The numbers that follow are not calculations or measurements: all are machine-learned estimates of what the specified method would give. Some random noise has been added.

For an overlayer of Ag (111) on HfO2 (001) (baddeleyite type) with Mg at a dose of 1.1e15 cm^-2 at the buried interface (remark: not checked against measurements), we find the ML-predicted r2SCAN meta-GGA relaxed separation energy per unit area to be about 1.13 J m⁻².
ML-predicted HSE06 hybrid DFT predicts the binding energy (positive if bound) for neutral pair from neutral constituents for Br substituting for Se paired with Si substituting for Se in zinc monoselenide to be 1.7 eV.
We report the ML-predicted r2SCAN meta-GGA relaxed work of separation (impurity left on the energetically preferred surface) for aluminium diboride-type YB2 (10-11) covered first with Cl at a coverage of 1/3 ML and then with Be (0001) (remark: not checked against measurements) as 0.05 J m⁻².
Turning to interstitial N at the interface of Rh (fcc) on Ge (110) (remark: an idealized interface), the ML-predicted r2SCAN meta-GGA segregation energy (final minus initial energy as the dopant leaves the semiconductor interior for the best interface site) amounts to about -1.37 eV.
